Estimates, from a fitted model

compound | ML-estimated elastic stiffness constant C12 [GPa]
Ta$_{1.2}$Ge$_{2.8}$ 78
Mo5La3 68
Ti$_{4}$NiRh$_{3}$ 150
NaTe 15
Cr$_{6}$BC$_{4}$ 160
Fe$_{3}$Ga$_{8}$O$_{21}$Si$_{3}$ 100
Pr$_{0.94}$Dy$_{0.06}$B$_{6}$ 31
NbErPt$_{2}$ 130
Fe$_{0.3}$Zn$_{0.7}$O 120
MnInAg$_{2}$ 78
Pd$_{2}$SiO$_{4}$ 100
Mn$_{1.05}$Ni$_{2.95}$ 140
Al$_{8}$Rh$_{41}$ 190
In2O2Te5 26
Al$_{0.8}$Co$_{6.17}$Ni$_{0.15}$W$_{0.88}$ 170
Hf$_{0.96}$Ho$_{0.04}$ 70
Tl$_{3}$AsO$_{4}$ 18
KCa$_{9}$CuP$_{7}$O$_{28}$ 50
IrCu$_{3}$ 170
Ce$_{2}$In$_{2}$Te$_{7}$ 25
HoCu5.24Ga6.76 69
Er$_{0.9}$Sc$_{0.1}$ 30
BiAu3 110
LaTlPt 66